Learned estimates of DFT results (not first-principles results).

compound  symmetry  method  predicted electronic band gap [eV]
orthorhombic CrMn2SrF8  Cmmm  ML-HSE06  3.3
tetragonal Ag2Ga7InTi8Ba14O48  I4mm  ML-GW (G₀W₀@HSE06)  2.0